Surrogate-model predictions

Calculations on Im-3m Nb(110) on Cmc21 WP2(111) with surrogate r²SCAN+rVV10 yield a work of separation (WoS) of 4.1 J/m^2.
With surrogate r²SCAN+rVV10, we obtain for Sb (0001) on top of Li3PO4 (010) (remark: this method failed a lab check: a work of adhesion's change between two substrates) an interfacial cleavage energy of 0.3 J/m^2.
Calculations on the CoSn (20-21) [P6/mmm]/Cr2AlC (0001) [P63/mmc] interface with surrogate r²SCAN+rVV10 yield a work of separation (WoS) of 4 J/m^2.
Calculations on the Pt (111) [Fm-3m]/LuRh2 (110) [Fd-3m] interface with surrogate r²SCAN+rVV10 yield a work of separation (WoS) of 4.4 J/m^2.
Calculations on the Cr5B3 (101) [I4/mcm]/DyH2 (110) [Fm-3m] interface with surrogate r²SCAN+rVV10 yield a work of separation (WoS) of 3 J/m^2.
Calculations on the MoP (10-11) [P-6m2]/TiB (101) [Pnma] interface with surrogate r²SCAN+rVV10 yield a work of separation (WoS) of 4.2 J/m^2.
With surrogate r²SCAN+rVV10, we obtain for the TiSi2 (021) [Cmcm]/PdCu3 (100) [Pm-3m] interface a work of separation (WoS) of 3.4 J/m^2.
With surrogate r²SCAN+rVV10, we obtain for Be (0001) on top of α-cristobalite-structured SiO2 (001) (remark: this method failed a lab check: a work of adhesion's change between two substrates) an interfacial cleavage energy of 1.8 J/m^2.